Neural-network predictions for possibly hypothetical materials (not calculations).

[ML-r2SCAN+U] Ba5Ca5Mn8Fe12O35 (P-1), (011) surface: surface energy per unit area = 1.06 J/m2